Machine-learning estimates, not calculations

- monoclinic HfO2 in P21/c, Te_O-Fe_i complex: ML-estimated HSE06 (remark: shallow levels aren't counted) thermodynamic charge transition level (+8/+7) from the valence band 0.26 eV
- m-ZrO2, Mg_Zr substitution paired with Zn on the Zr site: ML-predicted HSE06 (remark: shallow levels aren't counted) E(0/-1) − E_VBM 1.15 eV